# Predictions of a model fitted to DFT for possibly hypothetical materials

When the a-Sn0.8Sm0.2O1.9/GaN insulator-semiconductor interface is calculated with ML-r2SCAN with hybrid band edges (remark: a learned potential made the glass; this method failed a lab check; 4f levels left out), the conduction band discontinuity (insulator minus the semiconductor) is -0.80 eV.
We ran ML-r2SCAN with hybrid band edges on the a-Ga0.6Ti0.4O1.7/GaP insulator-semiconductor interface (remark: a learned potential made the glass; this method failed a lab check) and found that its conduction band discontinuity (insulator minus the semiconductor) is 0.48 eV.
We ran ML-r2SCAN with hybrid band edges on the a-Ge0.7Hf0.3O2/WSe2 monolayer insulator-semiconductor interface (remark: a learned potential made the glass; this method failed a lab check) and found that its conduction band discontinuity (insulator minus the semiconductor) is 0.27 eV.
We ran ML-r2SCAN with hybrid band edges on the a-In0.6Sm0.4O1.5/InP insulator-semiconductor interface (remark: a learned potential made the glass; this method failed a lab check; 4f levels left out) and found that its conduction band discontinuity (insulator minus the semiconductor) is 0.25 eV.
When the a-Nb0.6Zr0.4O2.3/GaN insulator-semiconductor interface is calculated with ML-r2SCAN with hybrid band edges (remark: a learned potential made the glass; this method failed a lab check), the conduction band discontinuity (insulator minus the semiconductor) is 0.90 eV.
We ran ML-r2SCAN with hybrid band edges on the a-Ti0.6Lu0.4O1.8/GaN insulator-semiconductor interface (remark: a learned potential made the glass; this method failed a lab check) and found that its conduction band discontinuity (insulator minus the semiconductor) is 0.90 eV.
When the a-La0.8Nb0.2N1.6/4H-SiC insulator-semiconductor interface is calculated with ML-r2SCAN with hybrid band edges (remark: a learned potential made the glass; this method failed a lab check), the conduction band discontinuity (insulator minus the semiconductor) is -0.59 eV.
When the a-Sr0.8Si0.2O1.2/WSe2 monolayer insulator-semiconductor interface is calculated with ML-r2SCAN with hybrid band edges (remark: a learned potential made the glass; this method failed a lab check), the conduction band discontinuity (insulator minus the semiconductor) is 2.85 eV.
When the a-Al0.9Sn0.1O1.13N0.28/4H-SiC insulator-semiconductor interface is calculated with ML-r2SCAN with hybrid band edges (remark: a learned potential made the glass; this method failed a lab check), the conduction band discontinuity (insulator minus the semiconductor) is -0.20 eV.
When the a-Sm0.9Ta0.1O1.6/GaN insulator-semiconductor interface is calculated with ML-r2SCAN with hybrid band edges (remark: a learned potential made the glass; this method failed a lab check; 4f levels left out), the conduction band discontinuity (insulator minus the semiconductor) is 1.40 eV.
When the a-Ti0.8Ta0.2O2.1/Si insulator-semiconductor interface is calculated with ML-r2SCAN with hybrid band edges (remark: a learned potential made the glass; this method failed a lab check), the conduction band discontinuity (insulator minus the semiconductor) is 0.19 eV.
We ran ML-r2SCAN with hybrid band edges on the a-Zr0.9Mg0.1O1.9/InAlAs2 insulator-semiconductor interface (remark: a learned potential made the glass; this method failed a lab check) and found that its conduction band discontinuity (insulator minus the semiconductor) is 1.40 eV.